Surrogate-model predictions

We ran ML-estimated r2SCAN+rVV10 on orthorhombic TiSi(210) on an ε-ZnO₂H₂(001) substrate (remark: this method failed a lab check: work of separation) and found that its work of separation is 1.5 J m⁻². We ran ML-estimated r2SCAN+rVV10 on P63/mmc Ti3Al(0001) on Pnnm RuP2(010) (remark: this method failed a lab check: work of separation) and found that its work of separation is 4.5 J m⁻². When Sr(111) on ThO₂(111) is calculated with ML-estimated r2SCAN+rVV10 (remark: this method failed a lab check: a work of adhesion's change between two substrates), the work of separation is 0.6 J m⁻². We ran ML-estimated r2SCAN+rVV10 on rock-salt HoAs(100) on a cubic SrO(100) substrate (remark: this method failed a lab check: work of separation) and found that its work of separation is 0.7 J m⁻². When trigonal Hf₂N₂S(0001) on a tetragonal BaS₃(100) substrate is calculated with ML-estimated r2SCAN+rVV10, the work of separation is 0.5 J m⁻². We ran ML-estimated r2SCAN+rVV10 on Amm2 BaTiO3(010) on P-1 Nb2Se9(010) and found that its work of separation is 0.7 J m⁻². When fcc Cu(100) on a tetragonal MnAl(001) substrate is calculated with ML-estimated r2SCAN+rVV10, the work of separation is 3.2 J m⁻². When fcc Pt(100) on a β-Mo₂N(100) substrate is calculated with ML-estimated r2SCAN+rVV10, the work of separation is 4.3 J m⁻². When AlB2-type YSi₂(101̄0) on a tetragonal Cr₅B₃(001) substrate is calculated with ML-estimated r2SCAN+rVV10, the work of separation is 4.3 J m⁻². We ran ML-estimated r2SCAN+rVV10 on fcc Th(111) on a cubic Ir(110) substrate and found that its work of separation is 5.4 J m⁻². When cubic LaSn₃(111) on a cubic FeNi₃(100) substrate is calculated with ML-estimated r2SCAN+rVV10, the work of separation is 3 J m⁻². We ran ML-estimated r2SCAN+rVV10 on hexagonal MgB₂(101̄1) on a hexagonal Nb₂GaC(0001) substrate and found that its work of separation is 4.2 J m⁻². When Li(110) on Ru-terminated RuSi(111) is calculated with ML-estimated r2SCAN+rVV10 (remark: this method has passed no lab check, and failed one on pairs that react), the work of separation is 2.5 J m⁻². When hexagonal MoC(112̄0) on a tetragonal SrNb₄O₆(001) substrate is calculated with ML-estimated r2SCAN+rVV10, the work of separation is 1.8 J m⁻². We ran ML-estimated r2SCAN+rVV10 on cubic YSe(100) on a tetragonal SrS₂(112) substrate (remark: this method failed a lab check: work of separation) and found that its work of separation is 1.1 J m⁻². When cubic Ir(100) on a tetragonal BaCu₂O₂(100) substrate is calculated with ML-estimated r2SCAN+rVV10 (remark: this method failed a lab check: work of separation), the work of separation is 2 J m⁻².